# ML estimates for known or invented materials (not first-principles results)

According to ML-r²SCAN+D3, amorphous As45Si10S45 (remark: a learned potential made the glass) has an estimated bandgap energy with band tails omitted of 1.9 eV.